Estimated by a model fitted to DFT

Formula, Method, Remark, Work of separation W_sep [J/m²]
cubic NiMnSb(111)/trigonal PtS2(0001), ML-predicted r2SCAN+rVV10, this method failed a lab check: work of separation, 1.9
Cmcm ZrTe5(021) on F-43m CdTe(110), ML-predicted r2SCAN+rVV10, this method failed a lab check: work of separation, 0.19
Sr(111) coating on MgF2(110), ML-predicted r2SCAN+rVV10, this method failed a lab check: a work of adhesion's change between two substrates, 0.51
cubic NiAl(110)/rock-salt NiO(100), ML-predicted r2SCAN+rVV10, this method failed a lab check: work of separation, 1.38